# Approximate values from a learned model

the LaOCl (001)–Cr (110) interface was studied in ML-r²SCAN+rVV10 with HSE06 band edges, where its electron barrier equals 1.39 eV.